* a-AlHfBiOx (Al:Hf:Bi = 59:35:6): ML-r2SCAN+rVV10 (remark: a learned potential made the glass) mean coordination of the cations 5.3